Rb3PbCe2S6 (C2/m)
functional: ML-r2SCAN+rVV10
reflectance (dip in reflectance): 16.6 %

BaCuIn6 (P4/mmm)
functional: ML-r²SCAN
reflectance (dip in reflectance): 60.9 %

Sc2Pd5Bi3 (R-3m)
functional: ML-r²SCAN
reflectance (dip in reflectance): 44.2 %

Ni15Si (R-3c)
functional: ML-r²SCAN
reflectance (dip in reflectance): 60.5 %